* Zr$_3$Ir$_2$PdZnAl$_2$ [Pmmm]: ML-r2SCAN plasma frequency 3.76 eV
* Ru$_3$Ag$_7$Si$_4$ [C2/m]: ML-r2SCAN plasma frequency 3.56 eV
* Ba$_2$CaFeSn$_3$Pd$_3$ [P$\bar{6}$2m]: ML-r2SCAN plasma frequency 2.27 eV
* MgZr$_2$ScN$_2$ [Pmma]: ML-r2SCAN, from the Fermi surface mean plasma frequency 3.03 eV